Estimates from a network trained on simulations for known or invented materials:

Cu2Y5In in I4/mmm, no. 139 / ML-r2SCAN / unscreened free-electron (Drude) plasma energy: 2.41 eV